amorphous Mg43Sb28Ti29 oxide | an ML model of a learned potential | density: 4.13 g/cm³
a-Al2O3–SiO2–Sc2O3 (54 mol% Al2O3, 41.3 mol% SiO2, 4.8 mol% Sc2O3) | an ML model of a learned potential | density: 2.77 g/cm³
amorphous Lu60Si40 oxynitride with 27% N | an ML model of a learned potential | density: 4.87 g/cm³
amorphous Si53Y29Mg18 oxide | an ML model of a learned potential | density: 3.34 g/cm³
amorphous Si53Ta47 oxide | an ML model of a learned potential | density: 4.37 g/cm³
a-Si0.52Ta0.43Y0.05O2N0.13 | an ML model of a learned potential | density: 4.53 g/cm³
a-As38Sb26Te36 (at.%) | an ML model of a learned potential | density: 5.67 g/cm³
amorphous Ga83Ge10Si7 alloy (at.%) | an ML model of a learned potential | density: 4.68 g/cm³